Learned estimates of DFT results for possibly hypothetical materials:

| Compound | Symmetry | System | Method | Remark | Result |
|---|---|---|---|---|---|
| La2S3 (dilanthanum trisulfide) | C2/m, #12 | (131) slab | ML-r²SCAN | - | surface energy 0.5 J/m² |
| glassy Zn0.66Ge0.24Si0.1O1.34 | - | - | ML-r²SCAN | a learned potential made the glass | static dielectric constant 11 |
| sodium lithium silver fluoride Na4Li3Ag9F16 | Pm-3m, #221 | - | ML-r²SCAN | - | bulk modulus 70 GPa |
| AlN(10-10) covered by Ti5Al2C3(0001) | - | - | ML-r2SCAN+rVV10 | this method failed a lab check | work of separation 3.2 J/m² |
| Ta4Fe2Te2W2O21 | P-1 | (01-1) surface | ML-r2SCAN+rVV10 | - | surface energy 0.8 J/m² |
| Mo(110) coating on VSi-ended V3Si(001) (A15 structure) | - | - | ML-r2SCAN+rVV10 | this method failed a lab check | work of separation 4.9 J/m² |
| CrO6SbZr(100) surface | P42nm, #102 | - | ML-r2SCAN+U | - | surface energy 1.5 J/m² |
| glassy Sr0.41Hf0.37Ba0.18Si0.04O1.41 | - | - | ML-r2SCAN+rVV10 | a learned potential made the glass | formation energy -3.4 eV/atom |
| AsCa2Cl10Na | Cmcm, #63 | - | ML-r²SCAN | - | predicted band gap 1.2 eV |
| C4H12AgNS5 | Cc, #9 | - | ML-r2SCAN and r2SCAN+rVV10 | - | electronic permittivity 3.7 |
| Be5Au/diamond(100) contact | - | - | ML-r2SCAN with HSE06 band edges | this method failed a lab check | electron barrier 4.5 eV |
| lithium copper molybdenum oxide Li2Cu2Mo3O12 | Pbcn, #60 | - | ML-r2SCAN+U | - | mean electron effective mass 24 electron masses |
| thallium hafnium sulfide TlHf2S4 | P2/c, #13 | (001) slab | ML-r²SCAN | - | work function 3.0 eV |
| glassy Si0.47Y0.38Al0.15OxNy (N/(N+O) = 0.34) | - | - | ML-r2SCAN+rVV10 | a learned potential made the glass | density 3.9 g/cm³ |
| VSi2/InGaAs2(110) contact | - | - | ML-r²SCAN | - | interface energy 1.6 J/m² |
| Ca14Cu7Fe3Ge19Ni24 | C2/m, #12 | - | ML-r²SCAN | - | bulk modulus 101 GPa |